- orthorhombic YNiAgSi5 [Imm2]: ML-r2SCAN stiffness coefficient c13 83 GPa
- monoclinic Na2UZr2S6 [C2/m]: ML-r2SCAN stiffness coefficient c13 25 GPa